At the ML-r2SCAN+rVV10 with HSE06 band edges level, a cubic OsSi(100)/tetragonal SnF<sub>4</sub>(001) heterostructure shows a valence offset (film less substrate) of 5.19 eV.
At the ML-r2SCAN+rVV10 with HSE06 band edges level, a cubic ZrO<sub>2</sub>(111)/monoclinic Y<sub>2</sub>Si<sub>2</sub>O<sub>7</sub>(110) heterostructure shows a valence offset (film less substrate) of 0.51 eV.
At the ML-r2SCAN+rVV10 with HSE06 band edges level, an orthorhombic CaTiO<sub>3</sub>(001)/tetragonal Ba<sub>2</sub>SnO<sub>4</sub>(001) heterostructure shows a valence offset (film less substrate) of -0.79 eV.
At the ML-r2SCAN+rVV10 with HSE06 band edges level, a tetragonal Y<sub>2</sub>Ge<sub>2</sub>O<sub>7</sub>(100)/cubic CdTe(111)B heterostructure shows a valence offset (film less substrate) of -3.47 eV.
According to ML-r2SCAN+rVV10 with HSE06 band edges, a cubic Xe(111)/monoclinic As<sub>2</sub>Se<sub>3</sub>(010) heterostructure has a valence offset (film less substrate) of -2.53 eV.
At the ML-r2SCAN+rVV10 with HSE06 band edges level, Cmc21 K2Se3(100) on Fm-3m LiF(100) shows a valence offset (film less substrate) of 4.12 eV.
According to ML-r2SCAN+rVV10 with HSE06 band edges, a rhombohedral GeSb<sub>2</sub>Te<sub>4</sub>(0001)/cubic PbS(111) heterostructure has a valence offset (film less substrate) of -0.37 eV.
At the ML-r2SCAN+rVV10 with HSE06 band edges level, a cubic SiGe(110)/cubic Rb<sub>2</sub>O(110) heterostructure, lattice match 2 shows a valence offset (film less substrate) of 1.72 eV.